Estimates, from a fitted model

ML-estimated total thermal conductivity [W/(m K)]:
KAlTe$_2$ = 1.2
Sc$_{0.96}$Yb$_{0.04}$BO$_3$ [R$\bar{3}$c] = 19
LiNiSb = 34
LiLaS$_2$ = 1.8
Ca0.5Sr0.5F2 = 4.4
BaP = 1.8
SrIn$_2$HF$_7$ = 1.1
K$_3$Tl$_2$Cu$_3$Ni$_4$S$_7$ = 1.1
SrMg$_2$(PO$_4$)$_2$ = 1.9
MnNiAs = 7.7
Ag$_3$SbS$_4$ = 0.49
Zr3S4 = 11
ZnSnAs$_{1.82}$P$_{0.18}$ = 2.8
Ba$_3$Yb$_2$WO$_9$ = 2.7
BaAl$_2$GeS$_6$ = 1.0
MoBr6 = 1.1
EuH$_3$ (europium trihydride) = 4.9
TaFe2Au = 22
Sc$_{0.33}$Yb$_{1.67}$Si$_2$O$_7$ = 4.0
GeNaRu = 6.3
Te$_{0.82}$Se$_{0.18}$O$_3$ [R$\bar{3}$c] = 13
C$_{0.3}$N$_{0.7}$ [Fd$\bar{3}$m] = 13
Ca$_4$GdAu$_3$O$_{10}$ = 2.0
Zr$_{0.91}$Gd$_{0.09}$S$_{1.926}$ = 3.8